Estimates, from a fitted model

Table. ML-estimated static dielectric constant.
Eu4PrB3O10 (Cm, No. 8): 11.3
cesium potassium sulfide (CsKS): 7.8
barium niobium cadmium oxide (Ba2Nb4Cd3O15) (P-3m1, No. 164): 47.2
Nd2O2(CH2): 18.5
calcium manganese oxide (CaMn2O5): 13.9
EuMoO4Br: 10.0
LiCuAsO4: 8.2
Tl2AlPO7: 11.4
GaO6TaTi: 35.8
sodium silver tungsten oxide (NaAgWO4): 8.6
Ca0.83Ba0.17MnO3: 36.0
NbCsAs2O6: 17.1
CaSi2HgO6: 9.1
La6Si8O25: 10.8
TcPIO3: 6.5
BaSrMnGeF10: 8.0
Bi2Pd3O9: 17.9
beryllium magnesium oxide (Be0.7Mg0.3O): 8.4
Cu3H4S10As2: 8.1
lanthanum zirconium tantalum oxide (LaZrTaO6): 38.0
manganese titanium selenide (MnTi2Se6): 38.1
PbMn2S2O: 27.9
barium calcium sulfide (BaCa5S6): 10.4
Pb0.69Sn0.31Te: 461